Learned estimates of DFT results for possibly hypothetical materials.

Formula & Functional & Remark & Electron barrier [eV] \\
\hline
VRh$_3$/CdS(0001) Schottky junction & ML-r2SCAN with HSE06 band edges & this method failed a lab check & 0.02 \\
RhSi/diamond(111) Schottky junction & ML-r2SCAN with HSE06 band edges & this method failed a lab check & 4.45 \\
ZrVSi/InGaP$_2$(110) Schottky junction & ML-r2SCAN with HSE06 band edges & this method failed a lab check & 0.75 \\
ScB2 on ZnS(001) & ML-r2SCAN with HSE06 band edges & this method failed a lab check & 0.96 \\
VSi$_2$/3C-SiC(100) Schottky junction & ML-r2SCAN with HSE06 band edges & this method failed a lab check & 0.40 \\
Pt$_2$Ge/GaN(000-1) Schottky junction & ML-r2SCAN with HSE06 band edges & this method failed a lab check & 1.35 \\
Be$_5$Au/β-Ga$_2$O$_3$(001) Schottky junction & ML-r2SCAN with HSE06 band edges & this method failed a lab check & -0.25 \\
ScGa/AlAs(001) Schottky junction & ML-r2SCAN with HSE06 band edges & this method failed a lab check & 0.52 \\